Rough figures, taken from calculations and perturbed at random.

Q: What is the approximate LDA (Quantum ESPRESSO, on a learned potential's structure) segregation energy normalised per defect for the Σ5(210) grain boundary of Cu doped interstitially with S at site 1? A: -1.26 eV.
Going by approximate HSE06, the metastable trap depth Ec − Et (2+/+) for the N–Ti complex (N_O–Ti_Hf) in HfO2 (Pca2_1, orthorhombic) should be about 4.17 eV.
For the Si–Zn complex (Si_Ga–Zn_Ga) in zinc-blende GaAs, the binding energy (neutral defects, energy cost of separating the pair) at the approximate HSE06 level of theory is 1.7 eV.
For Mg on AlGaAs2(110) (remark: this method failed a lab check: a barrier's change between two contacts on one III–V crystal; this method failed a lab check: a barrier's change between two nitrides or other such compounds on Si or Ge), the approximate r2SCAN with HSE06 band edges electron barrier height is about 1.13 eV.
The approximate HSE06 number for the dopant segregation energy (interface minus Si bulk) of As incorporated on Ge or Si sites at the boundary between the Si0.5Ge0.5 layer and the underlying Si(111) (incorporated dose: 1.95x10^14 at/cm2) (remark: the alloy is an ordered stand-in) is 0.0 eV.
The rigid work of separation for Os on a-HfSiO4 (remark: a learned potential made the glass), according to approximate r2SCAN, is about 0.84 J m⁻².
